Task: estimate the ML-DFT-r2SCAN result for BaCa(BO3)F (BCBF) (space group Cm, no. 8).
Answer: hole effective mass 2.88 m_e

Task: estimate the ML-DFT-r2SCAN result for Cu4O10Sn3 (space group I4/mmm, no. 139).
Answer: hole effective mass 4.2 m_e

Task: estimate the ML-r2SCAN+U result for CrKO7V2 (space group P2/c, no. 13).
Answer: hole effective mass 10.1 m_e

Task: estimate the ML-DFT-r2SCAN result for Ba9Bi4Fe12O33 (space group P1, no. 1).
Answer: hole effective mass 7.4 m_e

Q: What does ML-r2SCAN+rVV10 give for Ce2LaLi3O6 (space group C2/m, no. 12)?
A: The hole effective mass is 31.8 m_e.

Task: estimate the ML-r2SCAN+rVV10 result for Ca2I7La2Po (space group P1, no. 1).
Answer: hole effective mass 4.1 m_e

Task: estimate the ML-DFT-r2SCAN result for Zn3PtO2(BO3)2 (space group C2/m).
Answer: hole effective mass 2.43 m_e

Task: estimate the ML-r2SCAN+rVV10 result for ordered LiTe0.5Se0.5S (space group Cmc21, no. 36).
Answer: hole effective mass 1.30 m_e

Task: estimate the ML-DFT-r2SCAN result for AgF8Sr2 (space group Immm, no. 71).
Answer: hole effective mass 6.7 m_e

Q: What does ML-r2SCAN+U give for CoO7P2Zn (space group C2, no. 5)?
A: The hole effective mass is 12.9 m_e.

Q: What does ML-DFT-r2SCAN give for Br18Cs2Hg3In3Li (space group P-1, no. 2)?
A: The hole effective mass is 5.6 m_e.

Task: estimate the ML-r2SCAN+rVV10 result for C14H26N2O12Zn (space group P-1, no. 2).
Answer: hole effective mass 8.4 m_e